Estimates, from a fitted model

Table. ML-estimated Debye θ [K].
Au4Hg2Sr: 146
Ca3GaSi9B36: 954
GaNaSe2: 207
CeV2Si2C: 468
cubic Nb3.31Al0.69 [Pm-3n, No. 223]: 297
TiMn: 434
Ca7Rh4Ga13: 310
La6.5In9Ho19.5Ir8: 196
Mg2SeNF7: 324
OsFe3: 443
BaNi2Sb2: 207
MnHfSi: 405
Li4Mg(NH2)6: 529
Ce3Pd3Sn4: 224
FeMnGe: 378
Zn13Ce: 341
TiBRu [Pnma]: 597
RbY6MnO13: 445
YRh3Si2: 467
GdPb: 175
Gd0.94Y0.06CuMg: 233
PrNi2PGe: 378
TmPtP: 259
Ni4Sb11.4Sn0.6: 257